## Ag$_{4}$RhY$_{5}$ (space group P4/mmm)
ML-r2SCAN meta-GGA results
ε$_{2}$^inter(3 eV): 6.75

## ZnAu$_{4}$NiMg$_{2}$ (space group P4/mmm)
ML-r2SCAN meta-GGA results
ε$_{2}$^inter(3 eV): 7.78

## Sn$_{3}$Ru$_{5}$Ge (space group P6$_{3}$/mcm)
ML-r2SCAN meta-GGA results
ε$_{2}$^inter(3 eV): 12.2

## Pd$_{8}$La$_{3}$Sr (space group R3m)
ML-r2SCAN meta-GGA results
ε$_{2}$^inter(3 eV): 15.0

## Sr2Cu3ZnGe4 (space group P-4m2)
ML-r2SCAN meta-GGA results
ε$_{2}$^inter(3 eV): 11.9

## In$_{5}$Mn$_{2}$Ti (space group I4/mmm)
ML-r2SCAN meta-GGA results
ε$_{2}$^inter(3 eV): 17.5

## Mg$_{2}$Si$_{7}$Ag$_{3}$Ru$_{5}$ (space group P4/mmm)
ML-r2SCAN meta-GGA results
ε$_{2}$^inter(3 eV): 14.8

## IrRuMnU (space group F$\bar{4}$3m)
ML-r2SCAN meta-GGA results
ε$_{2}$^inter(3 eV): 23.3